Surrogate-model predictions for possibly hypothetical materials (not calculations)

crystal & space group & functional & result \\
\hline
Mg3VS4 & Cm & ML-HSE06 & electronic permittivity 4.29 \\
Rb$_2$Ti$_2$O$_5$ & P$\bar{4}$3m & ML-r2SCAN & electronic permittivity by r2SCAN 2.81 \\
GaGe$_{11}$F$_{24}$ & P1 & ML-HSE06 & electronic permittivity 2.73 \\
LiTeSbO$_6$ & P312 & ML-r2SCAN & electronic permittivity by r2SCAN 3.42 \\
AgGaP$_2$S$_6$ & C2 & ML-HSE06 & electronic permittivity 6.12 \\
Ba$_2$Cu$_2$SbP$_2$AuSe$_7$ & P$\bar{1}$ & ML-r2SCAN and r2SCAN+rVV10 & electronic permittivity 8.2 \\
Sr2Bi2O2S3 & C2/m & ML-r2SCAN and r2SCAN+rVV10 & electronic permittivity 7.15 \\
MgHg$_2$Se$_2$S & Cmc2$_1$ & ML-r2SCANh & electronic permittivity 6.61 \\
Si$_2$Ge$_3$GaAs & R3m & ML-r2SCAN & electronic permittivity by r2SCAN 13.1 \\
BS & R-3m & ML-r2SCAN and r2SCAN+rVV10 & electronic permittivity 5.96 \\
Ba2Gd3YTaIn9O24 & P-1 & ML-HSE06 & electronic permittivity 4.07 \\
K2TiO3 & Cc & ML-r2SCAN & electronic permittivity by r2SCAN 2.87 \\
KPaOS$_2$ & P4/mmm & ML-HSE06 & electronic permittivity 5.30 \\
Sc$_3$Cu$_4$PS$_3$O$_8$ & Pnma & ML-r2SCAN & electronic permittivity 5.80 \\
La$_2$V$_2$In$_6$As$_3$S$_2$O$_{18}$ & P$\bar{1}$ & ML-HSE06 & electronic permittivity 4.66 \\
CaIn$_2$P$_2$ & R$\bar{3}$m & ML-r2SCAN and r2SCAN+rVV10 & electronic permittivity 10.4 \\
Li3TaTe2S2 & P-43m & ML-r2SCAN & electronic permittivity by r2SCAN 3.70 \\
GaPO$_4$ & I$\bar{4}$ & ML-r2SCAN & electronic permittivity by r2SCAN 2.36 \\
Tl$_2$Ru$_2$O$_7$ & C2/m & ML-HSE06 & electronic permittivity 6.42 \\
tetragonal Lu$_2$Ge$_2$O$_7$ & - & ML-r2SCAN & electronic permittivity by r2SCAN 3.57 \\
Rb$_2$AgI$_3$ & P$\bar{4}$m2 & ML-r2SCAN and r2SCAN+rVV10 & electronic permittivity 3.26 \\
Dy9S8F11 & C2/m & ML-r2SCAN & electronic permittivity by r2SCAN 4.98 \\
Na$_2$CuAsS$_4$ & Pc & ML-r2SCAN and r2SCAN+rVV10 & electronic permittivity 5.37 \\
Li$_4$V$_2$O$_5$ & Fddd & ML-r2SCAN+U and HSE06 & electronic permittivity 4.01 \\